| Compound | Symmetry | Method | ΔHf [eV per atom] |
|---|---|---|---|
| orthorhombic Y2TiC2 | Cmm2, #35 | ML-DFT-r2SCAN | -0.6 |
| orthorhombic Er7Ni2Te2 | Imm2, #44 | ML-DFT-r2SCAN | -0.7 |
| orthorhombic Ba3Ra3Mg2F16 | Cmc21, #36 | ML-DFT-r2SCAN | -3.9 |
| Ba2CaI6 | P21/c | ML-r2SCAN+rVV10 | -2.0 |